Wherever a method is named below, the value is a machine-learned estimate of what it would give, not a calculation or measurement. Some random noise has been added.

The value we adopt for the estimated HSE06 neutral-pair binding energy of interstitial H with Re substituting for Si as its nearest neighbour in SiGe, ordered as zinc blende (the real alloy is random) is 2.4 eV.
If estimated HSE06 is used for substitutional As on the Si site next to the Hf-on-Ge substitution in SiGe, the resulting binding energy (neutral pair relative to its separate neutral parts, positive if bound) is 1.62 eV.
Estimated HSE06 complex binding energy (sum of the two neutral formation energies minus that of the neutral pair) for the Zr_i defect next to Ti at a site normally held by Si in Si: 1.8 eV.
The estimated HSE06 data give the binding energy (cost of moving the two defects far apart, all species neutral) for the 1NN complex of C on a host lattice site with Re at a site normally held by Ge in germanium as 1.1 eV.
Q: What is the estimated HSE06 incremental binding energy (separate cluster and interstitial minus the combined complex, all neutral) for the defect in Ge (Fd-3m) made by adding a single Zr interstitial to a dopant-vacancy complex of composition Sn3V? A: 1.9 eV.
When substitutional Ag on the Ge site with an interstitial Mn atom as its nearest neighbour in SiGe, ordered as zinc blende (the real alloy is random) is treated with estimated HSE06, the binding energy (drop in energy from two distant neutral defects to one neutral pair) is 2.0 eV.
Estimated segregation energy (dopant energy at the best interface site minus that inside the semiconductor) for a substitutional P atom in the interfacial region of Yb3Ge5/Si(111) (remark: an idealized interface) (estimated r2SCAN): -0.58 eV.
For the neutral-state binding energy for a single Pt atom replacing Cd in the first coordination shell of one B atom in an interstitial position in zinc-blende CdTe, the estimated HSE06 value is 2.4 eV.
At the estimated HSE06 level, the association energy (energy released on pairing, with all species neutral) for the Au_Ga substitutional defect directly beside interstitial Ti in wurtzite GaN is 5.7 eV.
Note on Al on SiGe(001) with interstitial Hf at the interface (remark: an idealized interface): interface segregation energy (lowest-energy interface site minus semiconductor bulk site) with estimated r2SCAN is -3.1 eV.
With exchange and correlation described by estimated r2SCAN+rVV10, the relaxed work of separation for Nb(110)/rock salt-type HfN(110) with F at an areal density of 3.5 nm^-2 between film and substrate (remark: this method has passed no lab check, and failed one on pairs that react) is 1.83 J/m2.
Density functional theory with estimated HSE06 puts the neutral-state binding energy for N occupying one Te site in the first coordination shell of a single H atom replacing Te in ZnTe at 1.3 eV.
The short answer is that the estimated HSE06 neutral complex binding energy for a pair of adjacent defects in hexagonal La2O3 comprising one Ru atom in place of a host La atom and a vacant La site is 0.08 eV.
The estimated HSE06 result for the complex binding energy (sum of the two neutral formation energies minus that of the neutral pair) of the 1NN complex of Te occupying one O site with the Na_i defect in α-Al2O3 is -0.08 eV.
The table lists the estimated HSE06 pair dissociation energy (energy needed to split the neutral pair into isolated neutral defects) for O on the P sublattice and an interstitial N atom on neighbouring sites in zinc-blende InP as 1.8 eV.
